The ML-estimated ΔH_f of Np2O3 is on the order of -3.92 eV/atom.
OK so PaAs has an ML-estimated enthalpy of formation of -1.23 eV atom⁻¹.